Learned estimates of DFT results for possibly hypothetical materials (not calculations)

LaAuO2 (space group R-3m), interstitial H / an ML model of the study of a defect (r2SCAN, against HSE06's band edges) (remark: further charges may be stable) / defect formation energy E_f (E_F at midgap, most favorable chemical potentials) 1.62 eV
Re1 Zr1 (space group Pm-3m, no. 221) / ML-DFT-PBEsol / E_f -0.16 eV per atom
Cl5 Rb3 Zn1 (space group I4/mcm, no. 140) / ML-r2SCAN+rVV10 / effective mass (holes) 4.2 m_0
Nb3Y/HfO2 / ML-DFT-r2SCAN (remark: a learned potential made the glass) / work of separation with slabs frozen at the interface geometry 3.32 J m-2
F1 O3 Tb1 Ti1 (space group P21/c, no. 14), v_Tb / ML-r2SCAN with HSE06 band edges (remark: further charges may be stable; 4f levels left out) / (0/−) level relative to the valence band maximum 1.44 eV
Cs3MgSi2Se8S3 (space group P21), (10-2) surface, from the bulk band edges / ML-DFT-r2SCAN / ionization energy 4.74 eV
amorphous SiYTiOxNy (Si:Y:Ti = 72:20:8, O:N = 77:23) / ML-DFT-HSE06 (remark: a learned potential made the glass) / estimated electronic gap counting tail states 3.68 eV
P3121 Te(10-10) on P21 HfZrO4(001) [ferroelectric hafnia (100)] / ML-r2SCAN+rVV10 (remark: this method failed a lab check) / work of interfacial separation 0.34 J m-2